Estimates, from a fitted model

Columns: ML-estimated thermal conductivity [W/(m K)]; ML-estimated formation enthalpy [eV/atom]; ML-estimated volume modulus [gigapascals]
Mg2Si0.5Ge0.5 | 4.1 -0.30 54
Ti0.6Zr0.4S2 | 4.4 -1.6 42.0
Rb6HoAg3I12 | 0.30 -1.3 12.5
In2Sc2SiO8 | 3.4 -3.0 173
Hg0.86Cd0.14Te | 0.8 -0.20 43.1
Sr12Ho2Zr2O19 | 1.4 -3.4 97
AgW2 | 42 0.24 232
Mo4.95V0.05Si3 | 16 -0.40 245
SiSnSe3 | 1.2 -0.50 22.8
CdGePAs | 4.4 -0.15 72
tetragonal Ag9SbTe6 (space group I4/mcm) | 0.21 -0.13 43.4
In2Sb4SrTe10 | 0.47 -0.38 32.7
CsBa2I5 | 0.56 -2.0 15.0
NbCoMo | 14 -0.12 244
Ag7SbS6 | 0.25 -0.16 41.9
Cr0.3Mo0.7Fe2 | 12 0.00 218
CoSbO | 6.3 -0.9 147
TiFe4As2 | 4.4 -0.38 126
monoclinic Pr6Ir2S7O6 (space group P21/m) | 2.5 -2.5 101
Ge5Sb6Te4Se10 | 0.50 -0.25 42.7
Sr0.11Cd0.89Cl2 | 1.0 -1.5 25.8
AgAs2 (space group P21/c) | 2.5 0.00 64
LaW2S3Br8Cl | 0.64 -1.0 14.0
GaSb2 | 4.4 -0.14 48.1